cadmium indium telluride (No. 82), evaluated at temperature T = 300 K by ML-r²SCAN+rVV10 -> lattice thermal conductivity 2.70 W/(m K)
BaYMgGa5O11 (Cc) by ML-r2SCAN meta-GGA -> vibrational free energy (100 K) 64.7 meV/atom